formula	symmetry	method	plasmonic figure of merit −ε′/ε″ at 633 nm
Ca2CuSi6 (calcium copper silicide)	Amm2, no. 38	ML-r²SCAN	0.15
Sr-Mg-Pt compound SrMg2Pt	R-3m, no. 166	ML-r²SCAN	0.86
Sr2Ni3CuP4 (strontium nickel copper phosphide)	P-4m2, no. 115	ML-r²SCAN	0.52
ZnIn4Cu2Sn2	C2	ML-r²SCAN	1.25
Ca-Mn-Zn compound Ca2Mn2Zn	P6/mmm, no. 191	ML-r²SCAN	0.52
In-Ag-Ga compound InAg11Ga	C2/m, no. 12	ML-r²SCAN	2.35
Al2GaCu6Ni3Sn6	R-3m, no. 166	ML-r²SCAN	0.21
Co6SiZn	C2/m, no. 12	ML-r²SCAN	0.39
ScSi2 (scandium silicide)	Cmcm, no. 63	ML-r²SCAN	0.07
V2Ru3As2 (vanadium ruthenium arsenide)	R3m, no. 160	ML-r²SCAN	0.00
La6AgAl2	Immm	ML-r²SCAN	0.42
La-Ni-Pd-Au compound La6Ni4Pd4Au5	P4/mmm, no. 123	ML-r²SCAN	0.08